| compound | symmetry | system | theory | remark | result |
|---|---|---|---|---|---|
| O8 Pt3 Ti1 | R$\bar{3}$m, no. 166 | - | ML-DFT-r2SCAN | - | formation energy -1.20 eV/atom |
| interface of Ge with Si$_{1-x}$Ge$_x$ (x = 0.1875) (substrate: AlAs$_{0.125}$Sb$_{0.875}$(110)) | - | - | ML-HSE06+SOC | this method failed a lab check | hole barrier from the first layer into the second 0.38 eV |
| interface of GaAs$_{1-x}$Sb$_x$ (x = 0.4375) with GaP$_{1-x}$Sb$_x$ (x = 0.9375) (substrate: InP(001)) | - | - | ML-HSE06+SOC | this method failed a lab check | hole barrier from the first layer into the second -0.40 eV |
| double-layer NbPS | - | - | ML-r2SCAN+rVV10 | this method failed a lab check | work of separation 0.416 J/m² |
| C2 Ga2 V3 Zn1 | P3m1, no. 156 | - | ML-DFT-r2SCAN | - | shear modulus 113 GPa |
| As2 Cd2 Se3 Sr4 | P$\bar{3}$m1, no. 164 | neutral selenium monovacancy, Se-rich limit | ML-r2SCAN+rVV10 | - | formation energy 5.17 eV |
| Mo | Fm-3m | dilute Rh solute | ML-DFT-r2SCAN | - | heat of solution from its element 0.37 eV |
| film of Ti(10$\bar{1}$0) on MnPS$_3$(001) | - | - | ML-r2SCAN+rVV10 with HSE06 band edges | this method failed a lab check | electron barrier 1.34 eV |
| F8 Ni3 Tl2 | C2/m, no. 12 | - | ML-r2SCAN+U | - | hole mass 2.71 m_e |
| ZrSiTe/ML MoS$_2$ junction | - | - | ML-r2SCAN+rVV10 with HSE06 band edges | this method failed a lab check | electron barrier 0.81 eV |
| GaAs/Cd0.8125Mg0.1875S on AlAs0.5625Sb0.4375(110) | - | - | ML-HSE06+SOC | this method failed a lab check | hole barrier from the first layer into the second 1.68 eV |
| Cs1 K1 Se1 Si1 Te2 | C2/m, no. 12 | - | ML-r2SCAN+rVV10 | - | formation energy -0.94 eV/atom |
| In1 Te1 Zr1 | I4/mmm, no. 139 | - | ML-DFT-r2SCAN | - | estimated band gap 0.00 eV |
| Cs2 Mo1 O2 S2(0 1 0) surface | P2$_1$/c, no. 14 | - | ML-DFT-r2SCAN | - | ionization potential 4.96 eV |
| Ce1 Cu2 S2 | P$\bar{3}$, no. 147 | - | ML-DFT-r2SCAN | - | static dielectric constant 18.5 |
| Ga1 Ge5 Mg1 Mn6 | Cm, no. 8 | neutral magnesium monovacancy, Mg-rich limit | ML-DFT-r2SCAN | - | formation energy 1.45 eV |
| Cs1 S4 Si1 Tm1 | P2$_1$2$_1$2$_1$, no. 19 | - | ML-DFT-HSE06 | - | electronic permittivity 4.15 |
| Ni(001) on Li2CO3(001) (zabuyelite structure) | - | - | ML-r2SCAN+rVV10 | this method failed a lab check | work of separation 0.54 J/m² |
| Nb$_3$Ga$_2$/BeTe(001) | - | - | ML-DFT-r2SCAN | - | interface energy 1.17 J/m² |
| Ge/Si0.5625Ge0.4375 on Sn(110) | - | - | ML-HSE06+SOC | this method failed a lab check | hole barrier from the first layer into the second 0.25 eV |
| Zr3Sn7O20 | Cmmm | - | ML-r2SCAN+U | - | hole mass 1.87 m_e |
| Ba7 I5 Ni2 Tl1 | I4/m, no. 87 | - | ML-DFT-HSE06 | - | estimated band gap 0.16 eV |
| SrSn(111)/Mg(10$\bar{1}$0) stack | - | - | ML-r2SCAN+rVV10 | this method failed a lab check | work of separation 1.08 J/m² |